Approximate values from a learned model for known or invented materials (not calculations).

Ba3Hf2Ni6Mo2O17 (P1), W on Hf's site by ML-r2SCAN meta-GGA (remark: further charges may be stable) → (+/0) charge transition level above the VBM 1.52 eV
cubic Mg4As6ON12 (No. 217), O_N defect by ML-r2SCAN with HSE06 band edges (remark: further charges may be stable) → (+/0) charge transition level above the VBM 2.77 eV
cubic BaO (No. 225), Tm_Ba defect by ML-HSE06 hybrid DFT (remark: further charges may be stable; 4f levels left out) → (+/0) charge transition level above the VBM 3.37 eV
Ag2In2SeS3 (C2), interstitial H by ML-HSE06 hybrid DFT (remark: further charges may be stable) → (+/0) charge transition level above the VBM 1.37 eV
monoclinic ordered Al0.875Ga0.125N (No. 8), N_Al defect by ML-HSE06 hybrid DFT (remark: further charges may be stable) → (+/0) charge transition level above the VBM 2.25 eV
Ag2NiSiS4 (Pc), Ni on Si's site by ML-HSE06 hybrid DFT (remark: further charges may be stable) → (+/0) charge transition level above the VBM 0.01 eV
AcBe7Si7As8P7 (Cc), Si on Be's site by ML-HSE06 hybrid DFT (remark: further charges may be stable) → (+/0) charge transition level above the VBM 1.44 eV
rhombohedral Zn4BeO5 (No. 166), Al_Zn defect by ML-HSE06 hybrid DFT (remark: further charges may be stable) → (+/0) charge transition level above the VBM 3.10 eV
tetragonal Zn3SiO5 (No. 129), As_O defect by ML-HSE06 hybrid DFT (remark: further charges may be stable) → (+/0) charge transition level above the VBM 1.93 eV
orthorhombic ordered Hg0.5Cd0.5S (No. 33), H_i defect by ML-DD-RSH-CAM (remark: further charges may be stable) → (+/0) charge transition level above the VBM 1.69 eV
rhombohedral SrMg3(CO3)4 (No. 155), Mg_i defect by ML-DD-RSH-CAM (remark: further charges may be stable) → (+/0) charge transition level above the VBM 6.73 eV
orthorhombic Ra5Nb2O10 (No. 36), Nb_i defect by ML-HSE06 hybrid DFT (remark: further charges may be stable) → (+/0) charge transition level above the VBM 3.54 eV
V2O5 (P21/m), Rh on V's site by ML-r2SCAN+rVV10 with HSE06 band edges (remark: further charges may be stable) → (+/0) charge transition level above the VBM 1.17 eV
monoclinic Bi2SeS2 (No. 12), substitutional vanadium impurity at the selenium site by ML-DD-RSH-CAM (remark: further charges may be stable) → (+/0) charge transition level above the VBM 0.90 eV
MgSeO3 (Pnma), Cu on Mg's site by ML-DD-RSH-CAM (remark: further charges may be stable) → (+/0) charge transition level above the VBM 0.82 eV
BaSiF6 (R-3m), O on F's site by ML-HSE06 hybrid DFT (remark: further charges may be stable) → (+/0) charge transition level above the VBM 1.58 eV
cubic NbRuSb (No. 216), Se_Sb defect by ML-HSE06 hybrid DFT (remark: further charges may be stable) → (+/0) charge transition level above the VBM 0.99 eV
CdTe (P63mc), Pr on Cd's site by ML-r2SCAN+rVV10 with HSE06 band edges (remark: further charges may be stable; 4f levels left out) → (+/0) charge transition level above the VBM 1.61 eV
hexagonal BaHfGe3O9 (No. 188), Er_Ba defect by ML-r2SCAN with HSE06 band edges (remark: further charges may be stable; 4f levels left out) → (+/0) charge transition level above the VBM 4.61 eV
triclinic Br2W2O7 (No. 2), O_i defect by ML-r2SCAN with HSE06 band edges (remark: further charges may be stable) → (+/0) charge transition level above the VBM 0.93 eV
monoclinic Ba3V2Se8 (No. 14), As_Se defect by ML-DD-RSH-CAM (remark: further charges may be stable) → (+/0) charge transition level above the VBM 0.58 eV
orthorhombic LaScO3 (No. 62), Zr_Sc defect by ML-r2SCAN with HSE06 band edges (remark: further charges may be stable) → (+/0) charge transition level above the VBM 5.31 eV
tetragonal NiSc2O4 (No. 91), Pm_Ni defect by ML-r2SCAN meta-GGA (remark: further charges may be stable; 4f levels left out) → (+/0) charge transition level above the VBM 3.97 eV
C12H12CdCl2Br2O2 (P-1), C vacancy by ML-DD-RSH-CAM (remark: further charges may be stable) → (+/0) charge transition level above the VBM 0.97 eV
monoclinic V2O3(SeO4)2 (No. 15), N_O defect by ML-r2SCAN with HSE06 band edges (remark: further charges may be stable) → (+/0) charge transition level above the VBM 1.75 eV
monoclinic TeSe5 (No. 5), F_Se defect by ML-DD-RSH-CAM (remark: further charges may be stable) → (+/0) charge transition level above the VBM 0.44 eV
rhombohedral RhGeTe3 (No. 148), F_Te defect by ML-HSE06 hybrid DFT (remark: further charges may be stable) → (+/0) charge transition level above the VBM 0.29 eV
orthorhombic Y2HfS5 (No. 62), Cl_S defect by ML-HSE06 hybrid DFT (remark: further charges may be stable) → (+/0) charge transition level above the VBM 2.07 eV
rhombohedral In6WO12 (No. 148), H_i defect by ML-r2SCAN with HSE06 band edges (remark: further charges may be stable) → (+/0) charge transition level above the VBM 3.58 eV
CaCdSi2O6 (C2/c), Cd vacancy by ML-HSE06 hybrid DFT (remark: further charges may be stable) → (+/0) charge transition level above the VBM 0.81 eV
trigonal Mg2ZnP2 (No. 156), Ho_Zn defect by ML-r2SCAN with HSE06 band edges (remark: further charges may be stable; 4f levels left out) → (+/0) charge transition level above the VBM 1.62 eV
pyrite PtN2, O_N defect by ML-r2SCAN with HSE06 band edges (remark: further charges may be stable) → (+/0) charge transition level above the VBM 1.61 eV